AlSr2BaO (I4/mmm); ML-r²SCAN; plasma frequency: 2.12 eV
PdVAsO (P4/nmm); ML-r²SCAN; plasma frequency: 3.24 eV
Fe4VHf (F-43m); ML-r²SCAN; plasma frequency: 3.58 eV
Al4MgSr (F-43m); ML-r2SCAN, from the Fermi surface; mean plasma frequency: 6.30 eV
IrGa2CoO8 (Cmmm); ML-r2SCAN+U; plasma frequency: 1.09 eV
Fe4Ga3MnTi2 (Pmmm); ML-r²SCAN; plasma frequency: 2.94 eV
TiY15 (P-6m2); ML-r²SCAN; plasma frequency: 1.70 eV
Ti3MoRu8 (P1); ML-r²SCAN; plasma frequency: 3.47 eV